# Machine-learning estimates

Sr(HTeO3)2 (space group P-1) / ML-r2SCAN and r2SCAN+rVV10 / ionic dielectric constant: 5.7
Sn(P2S6)2 (space group I41/a), at 300 K / ML-r2SCAN / percentage of the inverse lifetime of heat-carrying phonons due to four-phonon collisions: 22.3
Ba2CaAg3Bi4 (space group P-4m2) / ML-r2SCAN+rVV10 / density ρ: 8.04 g cm⁻³
orthorhombic V7Ge (space group Cmce, no. 64) / ML-r2SCAN / largest on-site spin moment (sphere-integrated): 0.70 μ_B
tetragonal Ba2CoRu3B4 (space group P-4m2, no. 115) / ML-r2SCAN / imaginary part of the dielectric constant at a wavelength of 633 nm: 10.4
cubic NaBaHgBi (space group F-43m, no. 216), neutral Hg monovacancy (V_Hg) / ML-r2SCAN+rVV10 / vacancy-induced Δμ_tot: 0.007 μ_B
trigonal Ba3Y2Hf2Si16N28 (space group P3m1, no. 156) / ML-HSE06 / birefringence δ: 0.020
cubic W2Co21Ag6 (space group Fm-3m, no. 225) / ML-r2SCAN / vibrational free energy F_vib at T = 600 K: -142 meV/atom
trigonal Ca2Ag3TlSn4 (space group P3m1, no. 156) / ML-r2SCAN / SOC-corrected formation energy: -0.29 eV atom⁻¹
Rb3NaV12O28 (space group P-31m) / ML-r2SCAN+U / transverse elastic wave velocity vt: 2.83 km/s
Re3Se5Cl7 (space group P21/m) / ML-r2SCAN + spin-orbit coupling / k-linear conduction-band spin-splitting coefficient: 0.0000 eV Å
tetragonal BaZnBi2Al (space group I-4m2, no. 119) / ML-r2SCAN / DOS at EF: 0.279 per eV per atom